| Compound | Symmetry | Functional | Shear modulus of elasticity [GPa] |
|---|---|---|---|
| Ni2NbO5 | P-1 | ML-r2SCAN meta-GGA | 69 |
| Ca7LaMg10Au8 | R3 | ML-r2SCAN meta-GGA | 18.7 |
| Zn2SnMo2O8 | P-1 | ML-r2SCAN meta-GGA | 56 |
| ordered Sr0.4Ca0.6LaAsO | Cc | ML-r2SCAN meta-GGA | 38.1 |